Output of a DFT surrogate for possibly hypothetical materials (not calculations).

When FeScTiSe5 (Cmc21) is calculated with ML-r2SCAN+U and HSE06, the band center of the strongest IR absorption is 196 cm⁻¹. When laurionite (lead hydroxychloride) is calculated with ML-r²SCAN, the band center of the strongest IR absorption is 511 cm⁻¹. We ran ML-r²SCAN on LaVO₄ (lanthanum vanadate) (P6₃mc, hexagonal) and found that its band center of the strongest IR absorption is 757 cm⁻¹. When K₂PtCl₄ (potassium tetrachloroplatinate) (Cmce, orthorhombic) is calculated with ML-r²SCAN, the band center of the strongest IR absorption is 311 cm⁻¹. When Ca3Er4O9 (R32) is calculated with ML-r²SCAN, the band center of the strongest IR absorption is 275 cm⁻¹. When BaCr₂O₄ (Pmmn, orthorhombic) is calculated with ML-r2SCAN+U and HSE06, the band center of the strongest IR absorption is 440 cm⁻¹. When Li3AsO4 (Pmn21) is calculated with ML-r²SCAN, the band center of the strongest IR absorption is 736 cm⁻¹. We ran ML-r2SCAN+rVV10 and HSE06 on KBaGdSbI4F5 (P63/mmc) and found that its band center of the strongest IR absorption is 306 cm⁻¹. When GdBiO₄ (I4₁22, tetragonal) is calculated with ML-r2SCAN+U and HSE06, the band center of the strongest IR absorption is 453 cm⁻¹. When Mg₂Sr₃O₈ (P6₃mc, hexagonal) is calculated with ML-r2SCAN+U and HSE06, the band center of the strongest IR absorption is 337 cm⁻¹. When Er(OH)Se (P6₃mc, hexagonal) is calculated with ML-r2SCAN+rVV10 and HSE06, the band center of the strongest IR absorption is 1028 cm⁻¹. When YO₂ (R3̄m, rhombohedral) is calculated with ML-r2SCAN+U+rVV10 and r2SCAN+U, the band center of the strongest IR absorption is 284 cm⁻¹. We ran ML-r2SCAN and HSE06 on BaIrF₆ (barium hexafluoroiridate(IV)) (R3̄, rhombohedral) and found that its band center of the strongest IR absorption is 547 cm⁻¹. When LiNd₂VO₆ (P2₁/c, monoclinic) is calculated with ML-r2SCAN and HSE06, the band center of the strongest IR absorption is 296 cm⁻¹. We ran ML-r²SCAN on LiAg7Pb8O12 (P21/c) and found that its band center of the strongest IR absorption is 307 cm⁻¹. When Y2CoTiO6 (P21/c) is calculated with ML-r2SCAN+U and HSE06, the band center of the strongest IR absorption is 342 cm⁻¹. When Ga7AlAs8 (F-43m) is calculated with ML-r²SCAN, the band center of the strongest IR absorption is 317 cm⁻¹. We ran ML-r2SCAN+U and HSE06 on GaCrO₃ (R3̄, rhombohedral) and found that its band center of the strongest IR absorption is 483 cm⁻¹. When Sr₃Sc₂S₆ (I4/mmm, tetragonal) is calculated with ML-r2SCAN+rVV10 and r2SCAN, the band center of the strongest IR absorption is 283 cm⁻¹. We ran ML-PBEsol+U on Cu₃H₆Os₂O₆F₄ (Pm, monoclinic) and found that its band center of the strongest IR absorption is 2920 cm⁻¹. We ran ML-r²SCAN on NaY₂TaO₆ (P2₁/c, monoclinic) and found that its band center of the strongest IR absorption is 351 cm⁻¹. We ran ML-r²SCAN on BaSbAsO₆ (P312, trigonal) and found that its band center of the strongest IR absorption is 496 cm⁻¹. When MnFe3Se4 (Cm) is calculated with ML-r2SCAN+U and HSE06, the band center of the strongest IR absorption is 224 cm⁻¹. We ran ML-r²SCAN on ordered Sr₀.₂₅Ca₀.₇₅AuO (P3̄m1, trigonal) and found that its band center of the strongest IR absorption is 412 cm⁻¹. When Ba5PtSe4 (I4/mmm) is calculated with ML-r2SCAN+rVV10 and r2SCAN, the band center of the strongest IR absorption is 101 cm⁻¹. We ran ML-r2SCAN+U and HSE06 on WZr₂O₆ (C2/c, monoclinic) and found that its band center of the strongest IR absorption is 387 cm⁻¹. We ran ML-r²SCAN on AgPdVO₄ (I4̄, tetragonal) and found that its band center of the strongest IR absorption is 759 cm⁻¹. We ran ML-r²SCAN on Sr₄LaGaH₁₄ (Pbcm, orthorhombic) and found that its band center of the strongest IR absorption is 722 cm⁻¹. When MgMnCr₄S₈ (F4̄3m, cubic) is calculated with ML-r2SCAN and HSE06, the band center of the strongest IR absorption is 330 cm⁻¹. When ordered Sr₂CBr₀.₅Cl₁.₅N₂ (P2₁, monoclinic) is calculated with ML-r²SCAN, the band center of the strongest IR absorption is 2016 cm⁻¹. We ran ML-r2SCAN and HSE06 on K3MgH5 (I4/mcm) and found that its band center of the strongest IR absorption is 614 cm⁻¹. When K₄Cu₃AgF₁₆ (Pna2₁, orthorhombic) is calculated with ML-r2SCAN+U and HSE06, the band center of the strongest IR absorption is 555 cm⁻¹.